Surrogate-model predictions

{"compound": "monoclinic HfO2", "space_group": "P21/c", "system": "Zr–Hf defect pair (Zr(Hf)–Hf(i))", "method": "ML-HSE06 hybrid DFT", "remark": "shallow levels aren't counted", "trap level Et − Ev (4+/3+) [eV]": 3.37}
{"compound": "tetragonal SrTiO3", "space_group": "I4/mcm", "system": "Ge on Ti's site next to interstitial Co", "method": "surrogate HSE06 hybrid DFT", "remark": "shallow levels aren't counted", "trap level Et − Ev (3+/2+) [eV]": 0.99}